Within ML-r²SCAN, K2SrMgTe2F2 in P21/c is found to have a strongest infrared line's intensity of 336 km/mol.

Within ML-r²SCAN, CoRhO3 in R3c, No. 161 is found to have an estimated least direct gap slope with log volume of -1.10 eV.